ML-r2SCAN+rVV10 with HSE06 band edges gives a Sn atom occupying an In lattice site in ordered InAs0.875P0.125 (space group F-43m) (remark: further charges may be stable) a (0/1+) thermodynamic transition level above the valence band edge of 0.51 eV.
ML-HSE gives an I atom occupying a Se lattice site in Na2Se (space group Fm-3m) (remark: further charges may be stable) a (0/1+) thermodynamic transition level above the valence band edge of 2.99 eV.
ML-r2SCAN with HSE06 band edges predicts that a H interstitial in KGe3N3 (space group P2_1/c) (remark: further charges may be stable) has a (0/1+) thermodynamic transition level above the valence band edge of 1.80 eV.
ML-r2SCAN with HSE06 band edges gives antisite O on the F sublattice in Y3Mo4O16F (space group P-1) (remark: further charges may be stable) a (0/1+) thermodynamic transition level above the valence band edge of 1.24 eV.
ML-r2SCAN with HSE06 band edges predicts that interstitial U in K3US4 (space group P2/c) (remark: further charges may be stable) has a (0/1+) thermodynamic transition level above the valence band edge of 1.97 eV.
ML-HSE gives a Ce atom occupying a Lu lattice site in beta-Lu2Si2O7 (remark: further charges may be stable) a (0/1+) thermodynamic transition level above the valence band edge of 2.98 eV.
ML-r2SCAN+rVV10 with HSE06 band edges gives Fe on Cd's site in Cd2SeS (space group P-4m2) (remark: further charges may be stable) a (0/1+) thermodynamic transition level above the valence band edge of 0.81 eV.
ML-HSE gives a Ti interstitial in ordered Hf0.5Ti0.5O2 (space group P2/c) (remark: further charges may be stable) a (0/1+) thermodynamic transition level above the valence band edge of 4.12 eV.
ML-r2SCAN with HSE06 band edges gives Mo on V's site in AlV3O9 (space group C2/c) (remark: further charges may be stable) a (0/1+) thermodynamic transition level above the valence band edge of 3.07 eV.
ML-r2SCAN+rVV10 with HSE06 band edges predicts that a Sb atom occupying a S lattice site in HfSn15S32 (space group R-3m) (remark: further charges may be stable) has a (0/1+) thermodynamic transition level above the valence band edge of 1.21 eV.
ML-DD-RSH-CAM predicts that an I vacancy defect in Cs2CuI3 (space group C2/c) (remark: further charges may be stable) has a (0/1+) thermodynamic transition level above the valence band edge of 3.35 eV.
ML-DD-RSH-CAM gives a Sb atom occupying a Sn lattice site in orthorhombic Ca2Sn (remark: further charges may be stable) a (0/1+) thermodynamic transition level above the valence band edge of 0.37 eV.
ML-r2SCAN with HSE06 band edges predicts that Cd on Ag's site in Ag10Si4O13 (space group P-1) (remark: further charges may be stable) has a (0/1+) thermodynamic transition level above the valence band edge of 1.60 eV.
ML-DD-RSH-CAM predicts that a Ge interstitial in Ge3N4 (space group P6_3/m) (remark: further charges may be stable) has a (0/1+) thermodynamic transition level above the valence band edge of 4.25 eV.
ML-HSE predicts that a Br atom occupying an O lattice site in ZnRh2O4 (space group Fd-3m) (remark: further charges may be stable) has a (0/1+) thermodynamic transition level above the valence band edge of 2.38 eV.
ML-HSE gives interstitial Ca in Ca2(S2O5)(SO3) (space group P-1) (remark: further charges may be stable) a (0/1+) thermodynamic transition level above the valence band edge of 3.14 eV.
ML-DD-RSH-CAM predicts that Li on Ga's site in GaAs (space group F-43m) (remark: further charges may be stable) has a (0/1+) thermodynamic transition level above the valence band edge of 0.04 eV.
ML-r2SCAN with HSE06 band edges predicts that a Ra vacancy defect in RaYCuFeO5 (space group P4mm) (remark: further charges may be stable) has a (0/1+) thermodynamic transition level above the valence band edge of 0.35 eV.
ML-r2SCAN with HSE06 band edges predicts that Si on Al's site in Al8SbAs7 (space group F-43m) (remark: further charges may be stable) has a (0/1+) thermodynamic transition level above the valence band edge of 1.58 eV.
ML-r2SCAN with HSE06 band edges predicts that a Zr atom occupying a Sc lattice site in ScVO4 (space group I4_1/a) (remark: further charges may be stable) has a (0/1+) thermodynamic transition level above the valence band edge of 3.14 eV.
ML-r2SCAN with HSE06 band edges gives an Al atom occupying a Mg lattice site in SrMgSbF (space group P4/nmm) (remark: further charges may be stable) a (0/1+) thermodynamic transition level above the valence band edge of 1.66 eV.
ML-r2SCAN+rVV10 with HSE06 band edges gives a Cl atom occupying a S lattice site in NbS3 (space group P-1) (remark: further charges may be stable) a (0/1+) thermodynamic transition level above the valence band edge of 0.37 eV.
ML-r2SCAN with HSE06 band edges predicts that interstitial O in Ca2ZnO3 (space group Imm2) (remark: further charges may be stable) has a (0/1+) thermodynamic transition level above the valence band edge of 0.52 eV.
ML-HSE gives Se on N's site in CaCN2 (space group R-3m) (remark: further charges may be stable) a (0/1+) thermodynamic transition level above the valence band edge of 2.76 eV.